{"compound": "LuRh2(111) covered by TiAl(101)", "method": "ML-r²SCAN+rVV10", "work function difference (TiAl minus LuRh2) [eV]": -0.1}
{"compound": "Pm-3m TmMg(100) on Fd-3m YRh2(111)", "method": "ML-r²SCAN+rVV10", "work function difference (TmMg minus YRh2) [eV]": -0.5}
{"compound": "SmRh(110) covered by Ni3Se2(10-11)", "method": "ML-r²SCAN+rVV10", "work function difference (Ni3Se2 minus SmRh) [eV]": 1.2}
{"compound": "TiH2(101) covered by TbZn(110)", "method": "ML-r²SCAN+rVV10", "work function difference (TbZn minus TiH2) [eV]": -0.5}
{"compound": "TiAl(101) covered by Ti(0001)", "method": "ML-r²SCAN+rVV10", "work function difference (Ti minus TiAl) [eV]": 0.3}
{"compound": "Pm-3m RuAl(110) on Fm-3m TaN(100), fit 2", "method": "ML-r²SCAN+rVV10", "work function difference (RuAl minus TaN) [eV]": 1.8}
{"compound": "I4/m Nb5Se4(110) on P4/mmm MnPd(110), fit 3", "method": "ML-r²SCAN+rVV10", "work function difference (Nb5Se4 minus MnPd) [eV]": -0.4}
{"compound": "I41/amd Sn(100) on P63/mmc Zr(0001)", "method": "ML-r²SCAN+rVV10", "work function difference (Sn minus Zr) [eV]": -0.3}
{"compound": "CuMnAs(100) covered by Zr5Te4(110)", "method": "ML-r²SCAN+rVV10", "work function difference (Zr5Te4 minus CuMnAs) [eV]": -0.7}
{"compound": "IrSi(011) covered by TaS3(10-2)", "method": "ML-r²SCAN+rVV10", "work function difference (TaS3 minus IrSi) [eV]": 0.2}
{"compound": "FePd(101) covered by Cu3Ge(100)", "method": "ML-r²SCAN+rVV10", "work function difference (Cu3Ge minus FePd) [eV]": 0.1}
{"compound": "CoSi2(111) covered by Yb(100), lattice match 4", "method": "ML-r²SCAN+rVV10", "work function difference (Yb minus CoSi2) [eV]": -2.6}
{"compound": "RuB2(110) covered by cubic TaN(100), lattice match 3", "method": "ML-r²SCAN+rVV10", "work function difference (TaN minus RuB2) [eV]": -2.3}
{"compound": "TaN(11-20) [P-62m] covered by TaS3(10-2)", "method": "ML-r²SCAN+rVV10", "work function difference (TaS3 minus TaN) [eV]": -0.8}
{"compound": "Pnma ZrPtGe(001) on I4/mcm CuAl2(110)", "method": "ML-r²SCAN+rVV10", "work function difference (ZrPtGe minus CuAl2) [eV]": 0.1}
{"compound": "cubic TaN(100) covered by LaZn5(11-21)", "method": "ML-r²SCAN+rVV10", "work function difference (LaZn5 minus TaN) [eV]": 0.8}
{"compound": "Al(100) covered by In(110)", "method": "ML-r²SCAN+rVV10", "work function difference (In minus Al) [eV]": -0.3}
{"compound": "P-3m1 PdTe2(0001) on Pnma IrSi(011)", "method": "ML-r²SCAN+rVV10", "work function difference (PdTe2 minus IrSi) [eV]": -0.1}
{"compound": "LaSe(100) covered by Ta3AlC2(0001)", "method": "ML-r²SCAN+rVV10", "work function difference (Ta3AlC2 minus LaSe) [eV]": 2.8}
{"compound": "I4/mmm In(001) on P42/mnm Ti2N(110)", "method": "ML-r²SCAN+rVV10", "work function difference (In minus Ti2N) [eV]": 0.5}
{"compound": "R-3m PtCoO2(0001) on Fm-3m NiSi2(111)", "method": "ML-r²SCAN+rVV10", "work function difference (PtCoO2 minus NiSi2) [eV]": 0.6}
{"compound": "AcH2(110) covered by CoSi(110)", "method": "ML-r²SCAN+rVV10", "work function difference (CoSi minus AcH2) [eV]": 3.2}
{"compound": "Pnma Ni2Si(100) on Cmcm ZrSi2(001), fit 3", "method": "ML-r²SCAN+rVV10", "work function difference (Ni2Si minus ZrSi2) [eV]": 0.1}
{"compound": "TaP(103) covered by ZrGe2(001)", "method": "ML-r²SCAN+rVV10", "work function difference (ZrGe2 minus TaP) [eV]": -0.7}